Estimates from a network trained on simulations for known or invented materials:

Within ML-r2SCAN+U, orthorhombic AgFeK$_{2}$O$_{3}$ (No. 67) is found to have a splitting between the top valence band and the next same-spin band of 0.02 eV.
Within ML-r2SCAN+U shifted to the HSE06 gap, Sr8Mg9Zn3F40 (C2/m) is found to have a direct optical absorption onset E$_{onset}$ at 10 μm⁻¹ of 9.7 eV.
tetragonal MoNi$_{14}$Zn (No. 123) was studied in ML-r2SCAN, where its magnetization equals 0.45 T.
Within ML-r2SCAN, tetragonal Sn$_{4}$Ta$_{3}$Ti (No. 123) is found to have a second-order elastic constant C$_{13}$ of 90 GPa.
Within ML-r2SCAN, rhombohedral F$_{3}$In$_{3}$O$_{3}$Po (No. 146) is found to have an α$_{h}$ of 5.
A Sb$_{\mathrm{Te}}$ center in rhombohedral AsSiTe$_{3}$ (No. 148) (at the defect's most favorable μ limit) was studied in ML-r2SCAN+rVV10 with HSE06 band edges (remark: further charges may be stable), where its formation energy at the VBM for charge state +1 equals 1.0 eV.
Within ML-r2SCAN+rVV10, cubic calcium oxide (100) grown on monoclinic indium niobate (010) is found to have a smallest cross-interface atomic separation of 2.2 Å.
Mg6ZnGa2 (C2/m) was studied in ML-r2SCAN, where its real part of the relative permittivity at 633 nm equals -34.
Within ML-r2SCAN, orthorhombic PTaTi (No. 62) is found to have a largest phonon frequency in the Brillouin zone of 426 cm⁻¹.
orthorhombic Ca$_{3}$In$_{2}$P$_{4}$ (No. 58) was studied in ML-r2SCAN shifted to the HSE06 gap, where its refractive index at a wavelength of 589 nm equals 3.4.
trigonal BaH$_{6}$InY (No. 163) was studied in ML-r2SCAN+rVV10 shifted to the HSE06 gap, where its refractive index n (λ → ∞) equals 2.4.
Within ML-r2SCAN with HSE06 band edges, VRh$_{3}$/SiGe(001) (remark: this method failed a lab check) is found to have a Φ$_{Bp}$ of 0.2 eV.
Within ML-r2SCAN, trigonal Cr$_{5}$Ta$_{2}$TiV (No. 164) is found to have a ν of 0.33.
Within ML-r2SCAN, Y4ZnAl (F-43m) is found to have a visible light transmission (VLT) through a 10 nm film of 25 %.
The (10-1) surface of GaSi3C3N (Pm) (from the bulk band edges) was studied in ML-HSE06, where its E$_{vac}$ − E$_{CBM}$ equals 2.7 eV.
Within ML-r2SCAN, LiTlZrS3 (Cmcm) is found to have a bandgap (r2SCAN, SOC not included) of 1.4 eV.
Within ML-r2SCAN+U, Cs2NaFeO3 (P4mm) is found to have a c-axis hole effective mass of 16 m₀.
triclinic O$_{24}$Rb$_{2}$STe$_{5}$V$_{2}$ (No. 1) was studied in ML-r2SCAN shifted to the HSE06 gap, where its direct optical absorption onset E$_{onset}$ at 10 μm⁻¹ equals 3.7 eV.
tetragonal Ag$_{7}$InSr$_{2}$ (No. 115) was studied in ML-r2SCAN, where its cell volume per atom equals 24 Å3/atom.
orthorhombic BiCoS$_{3}$ (No. 62) was studied in ML-r2SCAN shifted to the HSE06 gap, where its direct optical absorption onset E$_{onset}$ at 10 μm⁻¹ equals 1.7 eV.
Within ML-r2SCAN, triclinic La$_{4}$O$_{12}$Zr$_{3}$ (No. 2) is found to have an integrated intensity of the strongest infrared absorption band of 3212 km/mol.
Within ML-r2SCAN+rVV10 shifted to the HSE06 gap, tetragonal As$_{4}$MnSi$_{2}$Sn (No. 121) is found to have a refractive index at 589 nm (E ⊥ c) of 4.2.
tetragonal AuC$_{2}$Hf$_{7}$N (No. 81) was studied in ML-r2SCAN, where its resistivity–mean free path product along the best axis equals 17 ×10⁻¹⁶ Ω m².
Within ML-r2SCAN shifted to the HSE06 gap with spin–orbit coupling, Sc3Nb3Tl2B2O16 (Pna21) is found to have a direct optical absorption onset E$_{onset}$ at 1 μm⁻¹ of 4.2 eV.